A fitted model's guesses for real and hypothetical materials (not calculations):

When Th6In2O in P4/mmm is calculated with ML-DFT-PBEsol, the bulk modulus is 79 GPa.

When BaYRh4 in F-43m is calculated with ML-DFT (r2SCAN), the plasma frequency is 4.27 eV.

When a-Si0.81Ti0.19O1.714N0.19 is calculated with ML-hybrid DFT (HSE06) (remark: a learned potential made the glass), the predicted gap with tail states is 3.69 eV.

When rhombohedral Bi3YS6 in R-3 is calculated with ML-DFT (r2SCAN), the mean lattice thermal conductivity with one isotope of each element at 300 K by the Boltzmann equation in r2SCAN is 1.24 W/(m K).

We ran ML-r2SCAN+rVV10 on rhombohedral Gd8AlTe4Se3 in R-3m and found that its formation energy is -1.64 eV/atom.

We ran ML-r2SCAN, quasi-harmonic to first order on ScNi3As2 in C2/m and found that its mean linear thermal expansion at 300 K by r2SCAN is 12.6 10⁻⁶/K.

We ran ML-DFT (r2SCAN) on a-Zr39Ag7B54 (remark: a learned potential made the glass) and found that its formation energy is -0.43 eV/atom.

When Cmce Ga(111) on Pm-3m LaPb3(111) is calculated with ML-r2SCAN+rVV10 (remark: this method failed a lab check), the work of separation is 1.36 J/m².

When a-Ga6Te81Se13 is calculated with ML-r2SCAN+D3 (remark: a learned potential made the glass), the predicted gap without tail states is 0.88 eV.

We ran ML-r2SCAN with hybrid band edges on amorphous In0.6Si0.4O1.46N0.16 on monolayer WS2 (remark: a learned potential made the glass; this method failed a lab check) and found that its electron barrier is -0.33 eV.

We ran ML-DFT (r2SCAN) on rhombohedral Nd4In3SbSe4 in R-3m and found that its formation energy is -1.49 eV/atom.

When orthorhombic Zn2PtO4 in Cmmm is calculated with ML-DFT (r2SCAN), the mean lattice thermal conductivity with one isotope of each element at 300 K by the Boltzmann equation in r2SCAN is 6.7 W/(m K).

When orthorhombic Sn4TeSe3 in Pmn2_1 (at 300 K) is calculated with ML-r2SCAN+rVV10, the isotopically pure lattice thermal conductivity is 1.12 W/(m K).

When trigonal Hf22Sc3Zn2N4 in P-3m1 is calculated with ML-r2SCAN+rVV10, the shear modulus is 67 GPa.

When cubic HgF2(100) on high-temperature BaSiO3(001) is calculated with ML-r2SCAN+rVV10 with HSE06 band edges, the valence offset (film less substrate) is -0.60 eV.

When amorphous Si75Hf25 oxynitride with 52% N is calculated with ML-r2SCAN with HSE06's shift (remark: a learned potential made the glass; this method failed a lab check), the predicted Tauc gap is 4.10 eV.

When a dilute Cu solute in fcc Ga is calculated with ML-DFT (r2SCAN), the heat of solution from its element is 0.13 eV.

When largely disordered Tc3Ta/amorphous HfSiO4 is calculated with ML-DFT (r2SCAN) (remark: a learned potential made the glass; this method failed a lab check), the effective work function is 4.35 eV.

We ran ML-r2SCANh on SbScO4 in C2221 and found that its electronic permittivity is 3.99.

When the (011) surface of Zn2SiSe4 in Pnma (from the bulk band edges) is calculated with ML-r2SCAN+rVV10, the ionization potential is 6.17 eV.

We ran ML-DFT (r2SCAN) on a-Al0.49Y0.28Si0.23O0.947N0.446 (remark: a learned potential made the glass) and found that its static dielectric constant is 11.6.

We ran ML-hybrid DFT (HSE06) on H at an interstitial site in tetragonal SrThN2 in I4_1/amd (remark: further charges may be stable) and found that its transition level above valence band (+1/0) is 1.61 eV.

We ran ML-r2SCAN+rVV10 on bilayer PdI2O6 (remark: this method failed a lab check) and found that its work of separation is 0.803 J/m².

When trigonal CuReS4 in P3_121 is calculated with ML-r2SCAN+U, the formation energy is -0.31 eV/atom.